Surrogate-model predictions

Ru in interstitial configuration with charge 0 in wurtzite GaN was studied in surrogate HSE06, where its hopping barrier for long-range diffusion equals 1.25 eV.
Migration of interstitial manganese in ZrO2 [P42/nmc] (tetragonal, charge +3) was studied in estimated HSE06, where its long-range migration barrier equals 1.72 eV.
Within ML-estimated r2SCAN, In_int(+1) in Ga2O3 (β-phase) is found to have a migration barrier of 0.94 eV.
Nb on the Si site paired with a Si vacancy, q = +1 in SiC (4H) was studied in ML-HSE06, where its hopping barrier for long-range diffusion equals 6.2 eV.
Within ML-estimated HSE06, the interstitial Si atom in charge state 0 in In2O3 (bixbyite) is found to have a diffusion barrier of 1.55 eV.
The 0 state of Zn-site Nb with an adjacent Zn vacancy in ZnTe (zinc-blende) was studied in ML-r2SCAN, where its migration barrier equals 1.56 eV.
The +3 state of Pd_int in TiO2 (anatase) was studied in surrogate r2SCAN, where its migration energy equals 1.22 eV.
Within ML-estimated r2SCAN, interstitial P atoms carrying total charge -1 in GeO2 (rutile) is found to have a migration barrier of 1.55 eV.